Task: estimate the ML-r2SCAN meta-GGA result for the (411) surface of Zr5Ga2Al (No. 140).
Answer: work function Φ 3.82 eV